{"compound": "BiSb5Sc6V", "space_group": "P21/m", "method": "ML-r2SCAN", "elastic constant (C11) [GPa]": 124}
{"compound": "Br12Cr2F4V2Xe", "space_group": "P-1", "method": "ML-r2SCAN+U+rVV10 shifted to the HSE06 gap", "efficiency of an ideal solar cell 0.5 μm thick by direct absorption [%]": 21.9}
{"compound": "Ba3F16PbV4", "space_group": "Cm", "system": "for T = 300 K", "method": "ML-r2SCAN", "median lifetime (heat carriers) [ps]": 4.5}
{"compound": "Be2MnN4Nb", "space_group": "P2/m", "method": "ML-r2SCAN", "reflectance (550 nm) [%]": 33.4}